These calculated values have been blurred a little, so none is exact

## wurtzite zinc oxide (P6_3mc), copper-for-zinc substitution next to the zinc vacancy
approximate HSE06 results
(2-/1-) CTL below the CBM: 1.14 eV